Estimates, from a fitted model

Each compound, then its ML-estimated energy gap [electronvolts]
As0.85P0.15TeI = 1.35
CaBe2P1.6As0.4 = 1.50
SrSn0.73Al0.27O3 = 4.29
CuTb2KSe4 = 1.62
K2Ge(AuS2)2 (P-1) = 2.84
CsLu4.2Sm2.8S11 = 2.06
YKCs2Cl6 = 6.84
orthorhombic CsPbCl1.51Br1.49 (Pnma, #62) = 2.60
GaBiMgO6 = 2.41
ZrS0.98Se1.02 = 1.38
K2PbCl4 = 3.99
NiGeS = 0.47
Cl2LiLuS6 = 2.56
CsAlSe2O6 = 5.38
Co0.96Sc0.04V2O6 = 1.42
Pb0.2Sr0.8Se = 2.05
Nb2SrRb2Se11 = 1.48
AgCrF6 = 1.99
Bi2SO10P2 = 3.92
BePr2Rb2Se5 = 2.52
ZnCu1.76Ag0.24SnSe4 = 1.00
Cu1.8Ag0.2HgI4 = 1.89
SrGa2Se4 (strontium selenogallate) = 2.93
InCl3 (indium(III) chloride) = 5.10